Calculated results with some random noise added

crystal	system	functional	transition level for -1/-2 relative to the VBM [eV]
monoclinic HfO2	nearest-neighbour configuration of a single In atom replacing Hf and Nb substituting for Hf	approximate HSE06	4.89